# Output of a DFT surrogate for known or invented materials (not first-principles results)

ML-r2SCAN+rVV10 run on OsIrGe4 (space group P2/m) finished: elastic constant (C66) = 103.2 GPa